Estimated by a model fitted to DFT

monoclinic HfO2 (P21/c), aluminum at a hafnium site next to a B_Hf substitution | ML-HSE06 (remark: shallow levels aren't counted) | -2/-3 ionization level above the VBM 5.53 eV
w-AlN, nearest-neighbor pair of Zn substituting for Al and Fe substituting for Al | ML-predicted HSE06 (remark: shallow levels aren't counted) | ε(+1/0) referenced to the valence band edge 0.23 eV
alpha-quartz SiO2 (P3221), interstitial Na next to interstitial Na | ML-predicted HSE06 (remark: shallow levels aren't counted) | thermodynamic charge transition level (+2/0) from the valence band 5.13 eV
wurtzite GaN (P63mc), Ca on Ga's site next to Y on Ga's site | ML-predicted HSE06 (remark: shallow levels aren't counted) | transition level above valence band (+1/0) 0.11 eV
zinc-blende SiGe, complex of magnesium replacing a silicon atom and a lithium atom at an interstitial site, an ordered alloy | ML-HSE06 (remark: shallow levels aren't counted) | 0/-1 ionization level above the VBM 0.05 eV
bixbyite Y2O3, Te_O-Zr_Y pair | surrogate HSE06 (remark: shallow levels aren't counted) | ε(+5/+3) − E_V 0.44 eV
diamond cubic Si (Fd-3m, no. 227), defect pair of a Si interstitial and vanadium in an interstitial position | ML-estimated HSE06 (remark: shallow levels aren't counted) | transition level above valence band (0/-1) 1.1 eV
zinc-blende GaP (F-43m), In_Ga-Nb_Ga pair | ML-estimated HSE06 (remark: shallow levels aren't counted) | transition level above valence band (+1/0) 1.09 eV
monoclinic ZrO2 (P21/c), nearest-neighbor pair of an extra, interstitial O atom and a Li interstitial | ML-HSE06 (remark: shallow levels aren't counted) | +2/+1 charge-state transition energy above the VBM 0.71 eV
Hf0.5Zr0.5O2 in hafnia's polar orthorhombic form, with Hf and Zr in alternate (001) planes, Ca_Hf-Sc_Zr complex | ML-HSE06 (remark: shallow levels aren't counted) | -1/-3 level, VBM-referenced 1.49 eV
3C-SiC (F-43m), Ca on C's site next to interstitial O | ML-estimated HSE06 (remark: shallow levels aren't counted) | 0/-1 ionization level above the VBM 1.81 eV
2H-MoS2, nearest-neighbor pair of substitutional Cu on the Mo sublattice and Cl at a S site | ML-estimated HSE06 (remark: shallow levels aren't counted) | (0/-1) level measured from the valence band maximum 0.32 eV
β-Ga2O3, substitutional Mn on the Ga site and Cr at an interstitial site side by side | ML-HSE06 (remark: shallow levels aren't counted) | energy of the +4/+3 transition above the valence band top 0.7 eV
α-Al2O3, C_Al-Te_O complex | ML-predicted HSE06 (remark: shallow levels aren't counted) | (-1/-2) level measured from the valence band maximum 6 eV
rock-salt MgO, empty Mg lattice site next to the Mn_Mg substitutional defect | ML-estimated HSE06 (remark: shallow levels aren't counted) | ε(+1/0) − E_V 1.01 eV
diamond-cubic germanium, substitutional phosphorus adjacent to a vanadium interstitial defect | estimated hybrid DFT (HSE06) (remark: shallow levels aren't counted) | (+/0) charge transition level above the VBM 0.55 eV
2H-WSe2, defect pair of substitutional O on the Se site and vanadium in an interstitial position | estimated HSE (remark: shallow levels aren't counted) | E(+2/+1) - E_VBM 0.86 eV
hexagonal BN, Sb_B-Zn_B pair | estimated HSE06 (remark: shallow levels aren't counted) | transition level above valence band (+1/0) 3.15 eV
anatase TiO2, interstitial F beside Zn on the Ti site | ML-predicted HSE06 (remark: shallow levels aren't counted) | +1/0 thermodynamic level (from VBM) 0.76 eV
bixbyite In2O3, F_O substitution next to potassium in place of one indium atom | surrogate HSE06 (remark: shallow levels aren't counted) | ε(+1/0) above the valence band maximum 0.62 eV
rutile GeO2, substitutional F on the O site as a nearest neighbour of one Li atom in an interstitial position | ML-HSE06 (remark: shallow levels aren't counted) | location of ε(+2/0) above the valence band edge 3.65 eV
fluorite CeO2, Li substituting for Ce as a nearest neighbour of C occupying one Ce site | ML-HSE06 (remark: shallow levels aren't counted) | location of ε(-3/-5) above the valence band edge 3.37 eV
diamond, one F atom in an interstitial position in the first coordination shell of the Cu_i defect | ML-HSE06 (remark: shallow levels aren't counted) | position of the 0/-1 level above the VBM 4.5 eV
zinc-blende InP, fluorine at a phosphorus site paired with selenium at a phosphorus site | surrogate HSE06 (remark: shallow levels aren't counted) | transition level above valence band (+3/+1) 0.53 eV